# Learned estimates of DFT results for possibly hypothetical materials

Formula & Method & Interfacial energy [J/m2] \\
\hline
LaZn4 on c-BN(001) & ML-r²SCAN & 3.64 \\
BaGe on AlSb (001) & ML-r²SCAN & -0.39 \\
PtGa2 on AlSb (110) & ML-r²SCAN & 0.50 \\
Sn on N-terminated diamond (001) & ML-r²SCAN & 3.44 \\